Surrogate-model predictions

We ran ML-estimated r²SCAN+rVV10 on Ibam SiSe2(010) on F-43m CdSe(100) and found that its W_sep is 0.31 J/m2.
We ran ML-estimated r²SCAN+rVV10 on HfC(100) [Fm-3m]/MgGeP2(001) [I-42d] (remark: this method failed a lab check: work of separation) and found that its W_sep is 1.7 J/m2.
We ran ML-estimated r²SCAN+rVV10 on MoB2(10−14) (rhombohedral MoB2 structure) with an Ag(111) overlayer (remark: this method has passed no lab check, and failed one on pairs that react) and found that its W_sep is 2.29 J/m2.
We ran ML-estimated r²SCAN+rVV10 on P-3m1 TiSe2(0001) on Pm-3m CuAu3(111) and found that its W_sep is 0.87 J/m2.
We ran ML-estimated r²SCAN+rVV10 on I4/mmm Y2BiO2(103) on Cmc21 WP2(111) and found that its W_sep is 1.54 J/m2.
We ran ML-estimated r²SCAN+rVV10 on ZnGeO3(0001) [R-3]/Si2N2O(010) [Cmc2_1] and found that its W_sep is 2.25 J/m2.
We ran ML-estimated r²SCAN+rVV10 on ScAs(100) [Fm-3m]/SnSb2Te4(0001) [R-3m] (remark: this method failed a lab check: work of separation) and found that its W_sep is 0.46 J/m2.
We ran ML-estimated r²SCAN+rVV10 on Pm-3m LaSn3(100) on P21/m Ir4Si5(100) and found that its W_sep is 2.07 J/m2.
When Y2C3(110) [I-43d]/SiGe(110) [F-43m] is calculated with ML-estimated r²SCAN+rVV10 (remark: this method failed a lab check: work of separation), the W_sep is 2.53 J/m2.
We ran ML-estimated r²SCAN+rVV10 on SrGa2Te4(110) [Cccm]/CdBr2(0001) [P6_3mc] and found that its W_sep is 0.18 J/m2.
We ran ML-estimated r²SCAN+rVV10 on CuPN2(110) [I-42d]/SbI3(0001) [R-3] and found that its W_sep is 0.44 J/m2.
When Pa-3 SrN2O6(100) on Fm-3m CaO(100) is calculated with ML-estimated r²SCAN+rVV10, the W_sep is 0.4 J/m2.